Surrogate-model predictions

With ML-predicted r²SCAN+rVV10, we obtain for Pm-3m TiRe(100) on Pm-3m CoAl(110) an ideal work of separation (W_sep) of 4.7 J/m2. Calculations on Pnma NiSi(001) with an I41md TaAs(103) overlayer with ML-predicted r²SCAN+rVV10 yield an ideal work of separation (W_sep) of 2.56 J/m2. With ML-predicted r²SCAN+rVV10, we obtain for I4/mmm Ba2ZnN2(110) with an I41/amd Sn(101) overlayer (remark: this method failed a lab check: work of separation) an ideal work of separation (W_sep) of 1.01 J/m2. Calculations on R-3m NaRhO2(0001) with a F-43m AlAs(110) overlayer with ML-predicted r²SCAN+rVV10 yield an ideal work of separation (W_sep) of 0.64 J/m2. With ML-predicted r²SCAN+rVV10, we obtain for SnO(001) (litharge type) with a Pt(111) overlayer (remark: this method failed a lab check: a work of adhesion's change between two substrates) a separation work of 2.3 J/m2. With ML-predicted r²SCAN+rVV10, we obtain for P63/mmc Ti(10-11) with a P63/mmc Zr(10-10) overlayer an ideal work of separation (W_sep) of 3.82 J/m2. With ML-predicted r²SCAN+rVV10, we obtain for Fm-3m ScS(100) on I-4 Zr3Te(100) an ideal work of separation (W_sep) of 1.45 J/m2. With ML-predicted r²SCAN+rVV10, we obtain for Pnma CoB(110) with a Pnma FeB(210) overlayer an ideal work of separation (W_sep) of 3.72 J/m2. With ML-predicted r²SCAN+rVV10, we obtain for P63/mmc Zr2InN(0001) on I4/mmm Ca4As2O(001) (remark: this method failed a lab check: work of separation) an ideal work of separation (W_sep) of 1.36 J/m2. With ML-predicted r²SCAN+rVV10, we obtain for I41/amd WB(001) on F-43m ZrCoBi(100) (remark: this method failed a lab check: work of separation) an ideal work of separation (W_sep) of 3.13 J/m2. With ML-predicted r²SCAN+rVV10, we obtain for Im-3m Na(110) with a P42/mnm IrO2(100) overlayer an ideal work of separation (W_sep) of 2.35 J/m2. Calculations on Fm-3m MgO(100) with a R-3m Bi(01-12) overlayer with ML-predicted r²SCAN+rVV10 (remark: this method failed a lab check: work of separation) yield an ideal work of separation (W_sep) of 0.32 J/m2. With ML-predicted r²SCAN+rVV10, we obtain for Fm-3m Co2FeSi(111) with a Pm-3m NdHg(111) overlayer an ideal work of separation (W_sep) of 2.98 J/m2. With ML-predicted r²SCAN+rVV10, we obtain for P6/mmm SrAg5(0001) with a P63/mmc Zr(0001) overlayer an ideal work of separation (W_sep) of 2.86 J/m2. Calculations on R-3m Bi2Te2Se(0001) with a Cmcm V2B3(010) overlayer with ML-predicted r²SCAN+rVV10 (remark: this method failed a lab check: work of separation) yield an ideal work of separation (W_sep) of 1.83 J/m2. With ML-predicted r²SCAN+rVV10, we obtain for P-42m AgIn5Se8(001) with a P4/mmm BaNb7O9(001) overlayer (remark: this method failed a lab check: work of separation) an ideal work of separation (W_sep) of 0.9 J/m2.